I4/mmm La2BiO2(103) on P-421m BaS3(001) by ML-r2SCAN+rVV10 with HSE06 band edges (remark: this method failed a lab check) => p-SBH 1.9 eV
cubic NbIr3(100)/trigonal MgI2(0001) by ML-r2SCAN+rVV10 with HSE06 band edges (remark: this method failed a lab check) => p-SBH 3.1 eV
Cmcm ZrSi2(021) on P41212 SiO2(100) by ML-r2SCAN+rVV10 with HSE06 band edges (remark: this method failed a lab check) => p-SBH 4.4 eV
C2/m Ni3Sn4(100) on I-42m Cu2CdGeTe4(001) by ML-r2SCAN+rVV10 with HSE06 band edges (remark: this method failed a lab check) => p-SBH 0.3 eV
cubic Pt(111)/rhombohedral KPrTe2(10-14) by ML-r2SCAN+rVV10 with HSE06 band edges (remark: this method failed a lab check; 4f levels left out) => p-SBH 0.9 eV
Fd-3m LaPt2(111) on P42/mnm SnO2(101) by ML-r2SCAN+rVV10 with HSE06 band edges (remark: this method failed a lab check) => p-SBH 3.2 eV
Fm-3m Fe3Al(110) on Fm-3m LiI(110) by ML-r2SCAN+rVV10 with HSE06 band edges (remark: this method failed a lab check) => p-SBH 2.8 eV
tetragonal NbP(101)/orthorhombic SrGa2Te4(010) by ML-r2SCAN+rVV10 with HSE06 band edges (remark: this method failed a lab check) => p-SBH 0.9 eV
P63/mmc Co(10-11) on Pn-3m Cu2O(110) by ML-r2SCAN+rVV10 with HSE06 band edges (remark: this method failed a lab check) => p-SBH 1.1 eV
monoclinic Hf2Te(001)/tetragonal BiOCl(001) by ML-r2SCAN+rVV10 with HSE06 band edges (remark: this method failed a lab check) => p-SBH 3.8 eV
cubic CoS2(100)/rhombohedral NaInS2(10-14) by ML-r2SCAN+rVV10 with HSE06 band edges (remark: this method failed a lab check) => p-SBH 1.6 eV
rhombohedral NiS(11-20)/tetragonal LaCuOS(101) by ML-r2SCAN+rVV10 with HSE06 band edges (remark: this method failed a lab check) => p-SBH 0.5 eV
cubic PrH2(110)/cubic BeTe(100) by ML-r2SCAN+rVV10 with HSE06 band edges (remark: this method failed a lab check; 4f levels left out) => p-SBH 1.4 eV
Cmcm Y3Ge4(001) on P-3m1 La2O2S(01-11) by ML-r2SCAN+rVV10 with HSE06 band edges (remark: this method failed a lab check) => p-SBH 3.2 eV
tetragonal CuAl2(110)/cubic ScPdSb(110) by ML-r2SCAN+rVV10 with HSE06 band edges (remark: this method failed a lab check) => p-SBH 0.0 eV
cubic Cu(110)/rhombohedral CaCO3(10-11) by ML-r2SCAN+rVV10 with HSE06 band edges (remark: this method failed a lab check) => p-SBH 3.8 eV
rhombohedral PdCoO2(01-15)/monoclinic PrCuS2(001) by ML-r2SCAN+rVV10 with HSE06 band edges (remark: this method failed a lab check; 4f levels left out) => p-SBH 1.0 eV
Pm-3m TmIn3(100) on F-43m TaRuSb(100) by ML-r2SCAN+rVV10 with HSE06 band edges (remark: this method failed a lab check; 4f levels left out) => p-SBH 0.8 eV
monoclinic MoTe2(001)/cubic BaS(100) by ML-r2SCAN+rVV10 with HSE06 band edges (remark: this method failed a lab check) => p-SBH 0.7 eV
Cmcm BaPd(010) on I4/mmm La2O2Te(101), fit 3 by ML-r2SCAN+rVV10 with HSE06 band edges (remark: this method failed a lab check) => p-SBH 1.9 eV
Fm-3m Cu(111) on P42/mnm MnO2(100) by ML-r2SCAN+rVV10 with HSE06 band edges (remark: this method failed a lab check) => p-SBH 1.4 eV
hexagonal Ru(10-10)/tetragonal InGaSb2(001) [zincblende (100)] by ML-r2SCAN+rVV10 with HSE06 band edges (remark: this method failed a lab check) => p-SBH 0.0 eV
cubic Co2MnSi(110)/orthorhombic YF3(010) by ML-r2SCAN+rVV10 with HSE06 band edges (remark: this method failed a lab check) => p-SBH 6.5 eV
cubic YMg(100)/InAsS3(001) (Pnma) by ML-r2SCAN+rVV10 with HSE06 band edges (remark: this method failed a lab check) => p-SBH 1.5 eV
Im-3m W(110) on Fm-3m CaO(100) by ML-r2SCAN+rVV10 with HSE06 band edges (remark: this method failed a lab check) => p-SBH 3.6 eV
hexagonal Hf5Si3(0001)/trigonal SrMg2N2(0001) by ML-r2SCAN+rVV10 with HSE06 band edges (remark: this method failed a lab check) => p-SBH 2.1 eV
orthorhombic IrGe(001)/tetragonal Cu2ZnGeTe4(001) by ML-r2SCAN+rVV10 with HSE06 band edges (remark: this method failed a lab check) => p-SBH 0.2 eV
cubic Nb3Te(110)/trigonal BaZnO2(0001) by ML-r2SCAN+rVV10 with HSE06 band edges (remark: this method failed a lab check) => p-SBH 3.3 eV
hexagonal NbB2(0001)/monoclinic YTaO4(010) by ML-r2SCAN+rVV10 with HSE06 band edges (remark: this method failed a lab check) => p-SBH 4.7 eV
Im-3m Ta(110) on Pn-3m Ag2O(110) by ML-r2SCAN+rVV10 with HSE06 band edges (remark: this method failed a lab check) => p-SBH 1.0 eV
Pmmn TaNi3(010) on I41/amd CaCrO4(101) by ML-r2SCAN+rVV10 with HSE06 band edges (remark: this method failed a lab check) => p-SBH 3.5 eV
Pnma Ni3B(010) on Pm-3m SrMnO3(111) by ML-r2SCAN+rVV10 with HSE06 band edges (remark: this method failed a lab check) => p-SBH 1.7 eV